Surrogate-model predictions

## film of CaMoO<sub>4</sub>(112) on SrZrN<sub>2</sub>(10-14)
ML-r²SCAN+rVV10 results
work of separation: 1 J/m²

## P63/mmc Ti(0001) on R-3m Ba3As2O8(01-12)
ML-r²SCAN+rVV10 results
remark: this method failed a lab check: work of separation
work of separation: 1.2 J/m²

## P63/mmc Ti3Al(20-21) on I4/mmm Pa(110)
ML-r²SCAN+rVV10 results
work of separation: 3.5 J/m²

## film of InGa<sub>3</sub>N<sub>4</sub>(010) [wurtzite (11-20)] on GeSe(001)
ML-r²SCAN+rVV10 results
work of separation: 0.6 J/m²